Approximate values from a learned model for materials that may not exist.

Hf3Pd3Al2 (P63/mcm) by ML-DFT-r2SCAN -> estimated band gap 0.00 eV
aluminum gallium selenide (AlGa3Se6) (R-3) by ML-r²SCAN+rVV10 -> estimated band gap 0.85 eV
BiErGaGdO6 (C2/c), interchange of one Bi atom and one Ga atom, charge: 0 by ML-DFT-r2SCAN -> formation energy of a pair of neighbouring anti-site defects 1.82 eV
Cu4F11S (P1) by ML-DFT-HSE06 -> high-frequency dielectric constant 2.97
nickel containing dissolved cadmium at 800 kelvin by ML-DFT-r2SCAN -> grain-boundary segregation free energy ΔG_seg -0.72 eV
β-Al0.75In0.5Ga0.75O3/β-Ga0.5Al1.5O3, (001) orientation, at the in-plane lattice constant of β-Al0.25In0.25Ga1.5O3 by an ML model of a dielectric-dependent hybrid + spin-orbit coupling (remark: this method failed a lab check) -> valence-band offset (first layer minus the second layer) 0.37 eV
Ce2KMn2NaTe6 (P1) by ML-r²SCAN+rVV10 -> estimated band gap 0.94 eV
P4SSc5 (I4/m) by ML-DFT-r2SCAN -> plasma energy 3.74 eV
sodium nickel uranium selenide (NaNiUSe3) (Cmcm) by ML-DFT-r2SCAN -> formation enthalpy -1.21 eV/atom
Au2Sb (P4/nmm), Au and Sb on each other's sites, charge: 0 by ML-DFT-r2SCAN -> formation energy of a pair of neighbouring anti-site defects 0.84 eV
Ta3NbZn16Au4 intermetallic (P-6), (10-12) face by ML-DFT-r2SCAN -> work function Φ 4.40 eV
In0.5Ga0.5As0.5P0.5/Ge0.875Si0.125, (001) orientation, at the in-plane lattice constant of GaAs by ML-HSE06 + spin-orbit coupling (remark: this method failed a lab check) -> valence-band offset (first layer minus the second layer) -0.56 eV
niobium tungsten oxide (NbWO4) (I4_1md) by ML-r²SCAN+U, with HSE06's ε∞ -> static εr 37.2
indium vanadium oxide (InV3O9) (C2/c) by ML-r²SCAN+rVV10 -> effective mass of electrons 4.0 m0
FeGdO7ScTb (Pmc2_1), 300 K by ML-DFT-r2SCAN -> isotopically pure lattice thermal conductivity 3.6 W m-1 K-1
amorphous Si37Se44S19 by ML-r²SCAN with HSE06's shift (remark: a learned potential made the glass; this method failed a lab check) -> estimated Tauc bandgap Eg 2.68 eV
amorphous (WO3)0.59(SiO2)0.41 by ML-r²SCAN+rVV10 (remark: a learned potential made the glass) -> elastic modulus (E) 41.8 GPa
BaFe2O3(OH)2·9H2O (P-1) by ML-r²SCAN and r²SCAN+rVV10 -> high-frequency dielectric constant 2.65
Rh7Pt intermetallic (Fm-3m), (111) face by ML-RPBE -> DFT-RPBE adsorption energy E_ads of N -0.19 eV
As4PSc7Te3Y2 (P4/mbm) by ML-DFT-HSE06 -> estimated band gap 0.00 eV
iron platinum oxide (FePtO3) (Cm) by ML-r²SCAN+U -> bulk modulus B0 182 GPa
C6H15NO4 (C2) by ML-r²SCAN+rVV10 -> rigidity modulus 7.9 GPa
Ge2O6Rb2Sr (I4/mmm) by ML-DFT-r2SCAN -> estimated band gap 2.18 eV
Sr2TaIr3 (R-3m) by ML-DFT-r2SCAN -> rigidity modulus 57 GPa
Cu3Mn4O26Si8 (P1) by ML-r²SCAN+U -> estimated band gap 0.87 eV
GaCuNiSn intermetallic (Cm) by ML-DFT-r2SCAN -> rigidity modulus 47.6 GPa
thallium uranium oxide (Tl2UO6) (Pbcn) by ML-r²SCAN+rVV10 -> rigidity modulus 31.1 GPa
strontium samarium cobalt oxide (SrSmCoO4) (I4mm), (105) face, from the bulk band edges by ML-DFT-HSE06 (remark: 4f levels left out) -> VBM depth below vacuum 6.30 eV
glassy Si0.79Hf0.21O1.26N0.49 by ML-r²SCAN+rVV10 (remark: a learned potential made the glass) -> elastic modulus (E) 113 GPa
BaRh6Ge3Si (P-6m2), neutral Ge vacancy, Ge-rich by ML-DFT-r2SCAN -> E_f 3.08 eV
Sc2InC (P63/mmc) by ML-DFT-PBEsol -> electron-phonon resistivity at 300 K 22.0 μΩ·cm
zinc tin phosphide (Zn3Sn3P4) (P1), (1-10) face by ML-r²SCAN+rVV10 -> surface energy per unit area 0.76 J/m²